These calculated values have been blurred a little, so none is exact

According to approximate r2SCAN, C migration by the interstitial mechanism in GaAs (F-43m) (zinc-blende, charge 0, unpaired electrons: 2) (remark: The search reached its limit of time before it had tried every likely hop, so a lower path is likelier than usual; If the spin changes on the way, to 0 unpaired electrons, the barrier in r2SCAN could be as low as 0.86 eV; If the spin changes on the way, to 0 unpaired electrons, the barrier in HSE06 could be as low as 0.87 eV) has a migration barrier (in all three dimensions) of 1.14 eV.